Rough figures, taken from calculations and perturbed at random

compound & space group & system & method & result \\
\hline
Y3Al5O12 & Ia-3d & interstitial S diffusion, garnet, charge +2 & approximate r2SCAN & hopping barrier for long-range diffusion (in all three dimensions) 1.28 eV \\
GaSb & F-43m & interstitial Si diffusion, zinc-blende, charge 0 & approximate HSE06 & rate-limiting migration barrier (in all three dimensions) 0.64 eV \\
ZnTe & F-43m & As_Te + V_Te complex in charge state +1, zinc-blende & approximate HSE06 & kinetic barrier to long-range diffusion (in all three dimensions) 2.31 eV \\
HfZrO4 & Pc & migration of interstitial F, ordered ferroelectric, charge -1 & approximate HSE06 & diffusion barrier (along [0 0 1]) 0.62 eV \\